In place of calculations or measurements, all entries below give a machine-learned model's estimate of what the named method would yield. Some random noise has been added.

Next is the Sb (0001)/TaN-ended ε-TaN-structured TaN (112̄1) boundary decorated with a sheet density of 2.9e14 Al atoms per cm² (remark: this method has passed no lab check, and failed one on pairs that react), where surrogate r2SCAN+rVV10 puts the relaxed work of adhesion at about 1.2 J m-2.
For N at a site normally held by Si at the interface between EuSi₂ and Si (001) (remark: an idealized interface), the surrogate DFT (r2SCAN) interface segregation energy (lowest-energy interface site minus semiconductor bulk site) is -4.5 eV.
The surrogate hybrid DFT (HSE06) number for the binding energy for neutral pair from neutral constituents (energy cost of separating the pair) of an Al–Nb defect pair ($\mathrm{Al_{Si}}$–$\mathrm{Nb_{i}}$) in 4H-SiC (P6$_{3}$mc) is 3.56 eV.
The value we adopt for the surrogate DFT (r2SCAN) interfacial work of separation (both surfaces relaxed, impurity retained by the one that binds it more strongly) of the TiN (001)/corundum-structured Al₂O₃ (0001) interface after the addition of N at 0.29 monolayer coverage (remark: not checked against measurements) is 0.86 J m-2.
The short answer is that the surrogate hybrid DFT (HSE06) binding energy (positive if they attract) (between neutral defects) for S on Ge's site next to Sr on Si's site in zinc-blende SiGe (F-43m, an ordered alloy) is about 3.2 eV.
Our surrogate hybrid DFT (HSE06) estimate of the attachment energy (one extra neutral interstitial joining a neutral cluster, positive if bound) for the S interstitial added to the BV cluster in α-Ge is about 3.8 eV.
Next is the iron-lithium pair (Fe(Si)–Li(i)) in zinc-blende SiGe (F-43m, ordered alloy), where surrogate hybrid DFT (HSE06) puts the binding energy (positive if they attract) (between neutral defects) at about 1.6 eV.
This section concerns the gold–scandium complex (Auᵢ–Sc_Ga) in gallium arsenide (GaAs), whose pairing energy (energy cost of separating the pair) for neutral defects in surrogate hybrid DFT (HSE06) is 0.6 eV.
With the surrogate DFT (r2SCAN) functional, the interface segregation energy (referenced to the dopant inside the semiconductor, negative if the best interface site attracts it) for the Pt₅Ga₃ (relaxed from COD 1523253)/Si (001) interface with the In-on-Si substitution (remark: an idealized interface) works out to -1.43 eV.
Our surrogate hybrid DFT (HSE06) estimate of the capture energy (drop in energy on adding one neutral interstitial to the neutral cluster) for α-Ge containing an interstitial Cu atom attached to a complex of one vacancy and four Sn on adjoining lattice sites is 1.7 eV.
What does surrogate hybrid DFT (HSE06) give for the pair stabilization energy (energy saved by combining two neutral defects into a neutral complex) of the 1NN complex of a vacancy on the Te sublattice with substitutional Nb on the Te site in 1L-MoTe₂? 0.41 eV.
Result for an interstitial H atom added to a vacancy whose nearest neighbours include four Al in elemental silicon (Si), surrogate hybrid DFT (HSE06) level, interstitial binding energy (relative to the existing neutral cluster and a distant neutral interstitial, positive if bound): 2.0 eV.
For Al₃Sc (111)/IrO₂ (100) with 1.1e15 atoms/cm² of N between film and substrate (remark: this method has passed no lab check, and failed one on pairs that react), the surrogate r2SCAN+rVV10 relaxed work of separation is 4.6 J m-2.
For the binding energy of the complex for neutral pair from neutral constituents (positive if bound) for Ru on Ge's site next to interstitial N in zinc-blende SiGe (F-43m, an ordered alloy), the surrogate hybrid DFT (HSE06) value is 1.1 eV.
For reference, the surrogate DFT (r2SCAN) bulk-to-interface transfer energy (dopant energy at the best interface site minus that in the semiconductor) for B on the Si sublattice at the Si (111) face beneath a layer of YTe (remark: an idealized interface) is about -0.7 eV.
